ML-r²SCAN gives Ti4PdPt in P4/mmm a lowest plasmon excitation energy of 11.9 eV. ML-r²SCAN gives Sr2TaV4Ge3 in P-3m1 a lowest plasmon excitation energy of 15.4 eV. ML-r²SCAN predicts that Hf5FeRh4 in P4/mmm has a lowest plasmon excitation energy of 13.0 eV. ML-r²SCAN predicts that Ti4Nb3Sn in P4/mmm has a lowest plasmon excitation energy of 17.9 eV.